Machine-learning estimates, not calculations

Crystal  Theory  Remark  Work of separation [J/m²]
tin(101)/Ag₂SiS₃(10-1) interface  ML-r²SCAN+rVV10  this method failed a lab check: work of separation  0.57
film of nickel(111) on gallium oxide (100) (β-gallia structure)  ML-r²SCAN+rVV10  this method failed a lab check: a work of adhesion's change between two substrates  1.25
Pnma Fe3C(010) on Fm-3m Rb2O(110)  ML-r²SCAN+rVV10  this method failed a lab check: work of separation  1.57
ZrW₂(100)/cesium tellurium bromide (100) interface  ML-r²SCAN+rVV10  this method failed a lab check: work of separation  0.68
niobium monoxide (100)/hexagonal cobalt(0001) interface  ML-r²SCAN+rVV10  -  4.47
film of strontium(001) on yttrium phosphate (100) (zircon type)  ML-r²SCAN+rVV10  this method failed a lab check: a work of adhesion's change between two substrates  0.76
ScPt₃(100)/lutetium(0001) interface  ML-r²SCAN+rVV10  -  5.14
Co₂AlSi₂(11-20)/Co₂MnGa(110) interface  ML-r²SCAN+rVV10  -  3.93
film of palladium(001) on zirconium monosilicide (210) (FeB type)  ML-r²SCAN+rVV10  this method has passed no lab check, and failed one on pairs that react  4.41
calcium iodide (0001)/SrP(10-10) interface  ML-r²SCAN+rVV10  -  0.29
Fm-3m Ir(100) on P21/c Ag2SiS3(001)  ML-r²SCAN+rVV10  this method failed a lab check: work of separation  1.7
diiron boride (101)/niobium tetratelluride (100) interface  ML-r²SCAN+rVV10  -  1.37
Pm-3m CoAl(110) on Fm-3m Co2MnGa(110)  ML-r²SCAN+rVV10  -  5.03
Hf₃Te₂(001)/antimony trisulfide (100) interface  ML-r²SCAN+rVV10  this method failed a lab check: work of separation  0.27
magnesium antimonide (01-11)/Ca₄As₂O(101) interface  ML-r²SCAN+rVV10  -  1.07
KPrS₂(0001)/potassium lanthanum sulfide (10-11) interface  ML-r²SCAN+rVV10  -  0.54